# Predictions of a model fitted to DFT for possibly hypothetical materials (not calculations)

[ML-r2SCAN+rVV10] CaAl₂Te₄ (011̄1) in P3m1, #156: IP = 5.06 eV
[ML-r2SCAN+rVV10] amorphous Zr₂₃.₄Si₇.₁Al₃.₄O₆₆.₁ (remark: a learned potential made the glass): E = 122 GPa
[ML-HSE06] VReSi4 in P6422, (0001) surface, from the bulk band edges: IP = 4.16 eV
[an ML model of a dielectric-dependent hybrid + spin-orbit coupling] BaTi₀.₂₅Zr₀.₇₅O₃/LaY₀.₅Al₀.₅O₃ heterojunction grown on KTaO₃(001) (remark: this method failed a lab check): ΔEv (first layer relative to the second layer) = -0.14 eV
[ML-HSE06 + spin-orbit coupling] CdTe₀.₀₆₂₅S₀.₉₃₇₅/Zn₀.₂₅Mg₀.₇₅S₀.₆₈₇₅Se₀.₃₁₂₅ heterojunction grown on GaAs(001) (remark: this method failed a lab check): ΔEc (second layer relative to the first layer) = 1.23 eV
[ML-r2SCAN+rVV10] Tm4Y3P3S6 in P31m: average electron effective mass = 0.38 m₀
[ML-r2SCAN+rVV10] amorphous Hf98Ba2 oxide (remark: a learned potential made the glass): density = 9.40 g/cm³
[ML-r2SCAN with HSE06 band edges] SnTaO₂N in P1̄, #2, Cr substituting for Sn (CrSn), under the most favorable growth conditions for the defect (remark: further charges may be stable): formation energy with the Fermi level at midgap = 1.78 eV
[ML-r2SCAN+rVV10] Tl2PdP4Se6S2 in P-1: shear modulus = 8.5 GPa
[ML-r2SCAN] SrDy2PdO5 in P4/mbm, (100) surface: γ_surf = 1.55 J/m^2
[ML-r2SCAN] Ti₄AuZn in P4/mmm, #123: estimated bandgap energy = 0.00 eV
[ML-r2SCAN+rVV10] Mg3Ca4SnTe8 in P2/c (remark: without LO-TO splitting): highest Γ-point phonon frequency = 239 cm^-1